Estimates for ideal, clean interfaces

According to ML-predicted r2SCAN+rVV10, Al(001) in contact with α-cristobalite-structured SiO2(001) (remark: this method failed a lab check: a work of adhesion's change between two substrates) has an interfacial work of separation of 1.81 J/m^2.
At the ML-predicted r2SCAN+rVV10 level, Pm-3m ZrRu(100) on Cmc21 BaZnF4(010) (remark: this method failed a lab check: work of separation) shows an interfacial work of separation of 1.41 J/m^2.
According to ML-predicted r2SCAN+rVV10, cubic TaIr3(111) with a cubic Fe4N(111) overlayer has an interfacial work of separation of 5.34 J/m^2.
At the ML-predicted r2SCAN+rVV10 level, Pbca HfO2(010) on P4/nmm BiOF(001) shows an interfacial work of separation of 1.99 J/m^2.
According to ML-predicted r2SCAN+rVV10, cubic GaAs(100) with a cubic CaTe(100) overlayer has an interfacial work of separation of 0.44 J/m^2.
According to ML-predicted r2SCAN+rVV10, Im-3m Mo(100) on Pm-3m NbRh3(100) has an interfacial work of separation of 5.01 J/m^2.
At the ML-predicted r2SCAN+rVV10 level, rhombohedral Sb(01-15) with a fcc Rh(111) overlayer shows an interfacial work of separation of 2.5 J/m^2.
According to ML-predicted r2SCAN+rVV10, Fm-3m SnF3(100) on Fm-3m LiF(100) has an interfacial work of separation of 0.24 J/m^2.
According to ML-predicted r2SCAN+rVV10, cubic BN(110) with a fcc Au(110) overlayer (remark: this method failed a lab check: work of separation) has an interfacial work of separation of 0.8 J/m^2.
According to ML-predicted r2SCAN+rVV10, Pm-3n Cr3Si(110) on Fm-3m ZrO2(110) (remark: this method failed a lab check: work of separation) has an interfacial work of separation of 3.12 J/m^2.
According to ML-predicted r2SCAN+rVV10, tetragonal SnO2(110) with a rhombohedral HgIn(01-12) overlayer (remark: this method failed a lab check: work of separation) has an interfacial work of separation of 1.06 J/m^2.
At the ML-predicted r2SCAN+rVV10 level, D03 LaMg3(111) with a hexagonal V2AlC(0001) overlayer shows an interfacial work of separation of 2.88 J/m^2.
At the ML-predicted r2SCAN+rVV10 level, P21/m Ta2Se3(10-1) on Pm-3n V3Ge(110) shows an interfacial work of separation of 2.45 J/m^2.
At the ML-predicted r2SCAN+rVV10 level, orthorhombic Sb2S3(101) with a fcc Pd(100) overlayer (remark: this method failed a lab check: work of separation) shows an interfacial work of separation of 2.39 J/m^2.
At the ML-predicted r2SCAN+rVV10 level, P6/mmm YB2(10-11) on Pm-3m ErMg(110) shows an interfacial work of separation of 2.32 J/m^2.
At the ML-predicted r2SCAN+rVV10 level, cubic GaP(100) with a trigonal NiTe2(0001) overlayer (remark: this method failed a lab check: work of separation) shows an interfacial work of separation of 0.42 J/m^2.
At the ML-predicted r2SCAN+rVV10 level, monazite-type LaVO4(010) with an orthorhombic Ru5Si3(110) overlayer (remark: this method failed a lab check: work of separation) shows an interfacial work of separation of 0.99 J/m^2.
According to ML-predicted r2SCAN+rVV10, hexagonal ZrB2(10-11) with an orthorhombic Cu3Sn(021) overlayer has an interfacial work of separation of 2.81 J/m^2.
At the ML-predicted r2SCAN+rVV10 level, TiSi2(021) [Cmcm] with an α-Th(110) overlayer shows an interfacial work of separation of 2.88 J/m^2.
At the ML-predicted r2SCAN+rVV10 level, tetragonal Sr3Ti2O7(001) with a cubic Ca(111) overlayer (remark: this method failed a lab check: work of separation) shows an interfacial work of separation of 0.93 J/m^2.
At the ML-predicted r2SCAN+rVV10 level, orthorhombic CaZrO3(100) with a hexagonal LaZn5(10-10) overlayer (remark: this method failed a lab check: work of separation) shows an interfacial work of separation of 1.78 J/m^2.
According to ML-predicted r2SCAN+rVV10, trigonal Ge2Sb2Te5(0001) with a hexagonal ZnS(10-10) overlayer has an interfacial work of separation of 0.26 J/m^2.
At the ML-predicted r2SCAN+rVV10 level, P42/mnm SnO2(100) on I4/mmm Ba2ZrO4(001) shows an interfacial work of separation of 0.73 J/m^2.
At the ML-predicted r2SCAN+rVV10 level, TiO2(100) [P4_2/mnm] with a tetragonal CdSnAs2(101) overlayer shows an interfacial work of separation of 0.35 J/m^2.
At the ML-predicted r2SCAN+rVV10 level, orthorhombic Cu3Sn(021) with a hexagonal Nd(0001) overlayer shows an interfacial work of separation of 2.41 J/m^2.
According to ML-predicted r2SCAN+rVV10, rhombohedral NaInSe2(11-20) with a hexagonal Mg(0001) overlayer (remark: this method failed a lab check: work of separation) has an interfacial work of separation of 1.03 J/m^2.
According to ML-predicted r2SCAN+rVV10, Pnma ZrGe(001) on P63/mmc ScTe(10-10) has an interfacial work of separation of 0.94 J/m^2.
At the ML-predicted r2SCAN+rVV10 level, P-62m Pd2Ge(11-21) on Fm-3m Ni(100) shows an interfacial work of separation of 3.66 J/m^2.
According to ML-predicted r2SCAN+rVV10, orthorhombic LaInO3(100) with a cubic Rb2O(110) overlayer has an interfacial work of separation of 1.17 J/m^2.
At the ML-predicted r2SCAN+rVV10 level, cubic AlSb(110) with a perovskite NdRhO3(100) overlayer shows an interfacial work of separation of 1.99 J/m^2.
At the ML-predicted r2SCAN+rVV10 level, C2/m MgMoO4(010) on I4/mmm Sr4P2O(001) shows an interfacial work of separation of 0.48 J/m^2.
According to ML-predicted r2SCAN+rVV10, tetragonal Ti3Ge(101) with a TaN(11-20) [P-6m2] overlayer has an interfacial work of separation of 4.2 J/m^2.